ML-r²SCAN on a learned potential's paths predicts that germanium vacancy diffusion in Ge1 In1 Pt6 (P4/mmm) (path: the easiest) has an activation barrier for hopping of 2.1 eV.
ML-r²SCAN+rVV10 on a learned potential's paths predicts that neodymium vacancy diffusion in Bi3 Fe1 Nd5 (P6$_{3}$/mcm) (path: the easiest) has an activation barrier for hopping of 1.1 eV.
ML-r²SCAN on a learned potential's paths gives Na migration by the vacancy mechanism in Na2CoGeS4 (I-42m) (charge: 1, path: the easiest) an activation barrier for hopping of 0.4 eV.
ML-HSE06 on a learned potential's paths predicts that radium vacancy diffusion in Lu4 O9 Ra3 (R$\bar{3}$) (ion charge: 2, path: the easiest) has an activation barrier for hopping of 1.5 eV.
ML-r²SCAN on a learned potential's paths gives Co$_{i}$ diffusion in Co2 Eu1 Sb2 (I4/mmm) (path: the easiest) an activation barrier for hopping of 0.7 eV.
ML-r²SCAN+rVV10 on a learned potential's paths gives Ba migration by the interstitial mechanism in BaTe (P1) (charge: 2, path: the easiest) an activation barrier for hopping of 0.5 eV.
ML-HSE06 on a learned potential's paths gives oxygen vacancy diffusion in Ga2 O5 Se1 (P$\bar{1}$) (ion charge: -2, path: the easiest) an activation barrier for hopping of 0.8 eV.
ML-HSE06 on a learned potential's paths predicts that P migration by the vacancy mechanism in CaPt4P6 (C2/c) (charge: 2, path: the easiest) has an activation barrier for hopping of 1.7 eV.
ML-r²SCAN on a learned potential's paths gives nickel vacancy diffusion in Ni3 O2 Sn2 Sr3 (Pm$\bar{3}$m) (ion charge: 2, path: the easiest) an activation barrier for hopping of 1.2 eV.
ML-r²SCAN on a learned potential's paths predicts that Y migration by the vacancy mechanism in K4BaY6S12 (C2/m) (charge: 1, path: the easiest) has an activation barrier for hopping of 1.9 eV.
ML-r²SCAN on a learned potential's paths predicts that Ca migration by the vacancy mechanism in Ca3Nb6O11 (P-3m1) (charge: 2, path: the easiest) has an activation barrier for hopping of 1.1 eV.
ML-r²SCAN on a learned potential's paths predicts that oxygen vacancy diffusion in O6 Sr1 Ta2 (Pbam) (ion charge: -2, path: the easiest) has an activation barrier for hopping of 0.7 eV.
ML-r²SCAN on a learned potential's paths predicts that O$_{i}$ diffusion in Cd1 Ga1 O5 Sb1 (P2$_{1}$) (path: the easiest) has an activation barrier for hopping of 1.0 eV.
ML-HSE06 on a learned potential's paths predicts that Sr migration by the interstitial mechanism in Sr3Pb2O7 (Cmcm) (charge: 2, path: the easiest) has an activation barrier for hopping of 0.8 eV.
ML-HSE06 on a learned potential's paths predicts that Y$_{i}$ diffusion in Mn2 Te5 Y2 (Immm) (ion charge: 2, path: the easiest) has an activation barrier for hopping of 1.2 eV.
ML-r²SCAN+rVV10 on a learned potential's paths predicts that Te$_{i}$ diffusion in Br1 Mo3 Te3 (R$\bar{3}$) (path: the easiest) has an activation barrier for hopping of 0.5 eV.
ML-r²SCAN+rVV10 on a learned potential's paths gives Cs$_{i}$ diffusion in Ag3 As2 Cs3 (R$\bar{3}$m) (ion charge: 3, path: the easiest) an activation barrier for hopping of 0.2 eV.
ML-r²SCAN+rVV10 on a learned potential's paths gives calcium vacancy diffusion in As4 Ca3 Sc2 (P42$_{1}$2) (ion charge: 2, path: the easiest) an activation barrier for hopping of 0.8 eV.
ML-r²SCAN on a learned potential's paths predicts that platinum vacancy diffusion in Mo1 Nb1 Pt2 (Cm) (path: the easiest) has an activation barrier for hopping of 1.9 eV.
ML-r²SCAN+rVV10 on a learned potential's paths predicts that oxygen vacancy diffusion in Ga2 O3 (Pnma) (ion charge: -2, path: the easiest) has an activation barrier for hopping of 0.8 eV.
ML-r²SCAN+U on a learned potential's paths predicts that titanium vacancy diffusion in Fe2 O10 Sb1 Ti1 V1 (P$\bar{3}$1c) (ion charge: 1, path: the easiest) has an activation barrier for hopping of 2.5 eV.
ML-HSE06 on a learned potential's paths gives Sr$_{i}$ diffusion in Ni3 O5 Sr2 (Cmmm) (ion charge: 2, path: the easiest) an activation barrier for hopping of 1.4 eV.
ML-r²SCAN on a learned potential's paths predicts that Na$_{i}$ diffusion in Na3 S4 Se1 (Pmn2$_{1}$) (ion charge: 1, path: the easiest) has an activation barrier for hopping of 0.2 eV.
ML-HSE06 on a learned potential's paths gives Ag$_{i}$ diffusion in Ag1 F2 (P4$_{1}$2$_{1}$2) (ion charge: 2, path: the easiest) an activation barrier for hopping of 0.1 eV.
ML-HSE06 on a learned potential's paths gives iodine vacancy diffusion in Be5 Ca1 Hg1 I16 Li2 (C2/m) (ion charge: -1, path: the easiest) an activation barrier for hopping of 0.7 eV.
ML-r²SCAN on a learned potential's paths predicts that Ra$_{i}$ diffusion in Hf1 O3 Ra1 (Pm$\bar{3}$m) (ion charge: 2, path: the easiest) has an activation barrier for hopping of 0.6 eV.
ML-HSE06 on a learned potential's paths gives O migration by the vacancy mechanism in Ba5Ta4O15 (P-3m1) (charge: -2, path: the easiest) an activation barrier for hopping of 1.2 eV.
ML-r²SCAN on a learned potential's paths predicts that Pt$_{i}$ diffusion in Bi1 La6 Pt4 (Cmcm) (path: the easiest) has an activation barrier for hopping of 0.8 eV.
ML-HSE06 on a learned potential's paths gives beryllium vacancy diffusion in Be1 Ga1 S8 Sc1 Zn4 (Pc) (ion charge: 2, path: the easiest) an activation barrier for hopping of 1.4 eV.
ML-r²SCAN on a learned potential's paths predicts that Ba migration by the interstitial mechanism in BaSi4O9 (P321) (charge: 2, path: the easiest) has an activation barrier for hopping of 2.6 eV.
ML-r²SCAN on a learned potential's paths predicts that O migration by the vacancy mechanism in SrSc2O4 (Pnma) (charge: -2, path: the easiest) has an activation barrier for hopping of 0.7 eV.
ML-HSE06 on a learned potential's paths predicts that Zn$_{i}$ diffusion in Ge2 K1 Na1 O3 S3 Zn1 (P3) (ion charge: 1, path: the easiest) has an activation barrier for hopping of 0.5 eV.